Predictions of a model fitted to DFT (not first-principles results)

[ML-r2SCAN] BaMg2In2 in No. 129: formation energy = -0.39 eV atom⁻¹
[ML-DD-RSH-CAM] NaMgP in No. 216, V_P defect (remark: further charges may be stable): acceptor level (0/−) above E_v = 2.60 eV
[ML-r2SCAN+rVV10] amorphous B60H16Te13O11 at 2.290 g/cm³ (remark: a learned potential made the glass): elastic modulus = 148 GPa
[ML-r2SCAN] K4Ru(PO2)6 in R-3 (remark: without LO-TO splitting): maximum zone-center phonon frequency (no LO-TO splitting) = 1153 1/cm
[ML-r2SCAN] PdPb2 on ZnS(110): interfacial energy σ = 0.67 J/m²
[ML-r2SCAN] Zn4Ti3O10 in Fmm2, (010) surface: surface energy = 1.11 J/m²
[ML-r2SCAN] C20H30Se in No. 5: clamped-ion dielectric permittivity ε(∞) = 2.69
[ML-r2SCAN] BaSi(PO4)2 in No. 107, neutral V_Ba defect, Ba-rich: defect formation energy = 12.19 eV
[ML-r2SCAN with HSE06 band edges] Na2GeTe2Se in No. 12, V_Se defect, growth conditions most conducive to defect formation (remark: further charges may be stable): defect formation energy E^f for a mid-gap Fermi level = 1.06 eV
[ML-r2SCAN+rVV10] amorphous Y16.5Al16.1Hf7Ti3.9O28.3N28.3 (remark: a learned potential made the glass): ΔE_form = -2.54 eV atom⁻¹
[ML-r2SCAN+rVV10] Sb(TeO3)Cl in No. 62 (remark: without LO-TO splitting): maximum zone-center phonon frequency (no LO-TO splitting) = 808 1/cm
[ML-r2SCAN+rVV10] stack of two V2GeTe4 monolayers (remark: this method failed a lab check): work of separation W_sep = 0.321 J/m²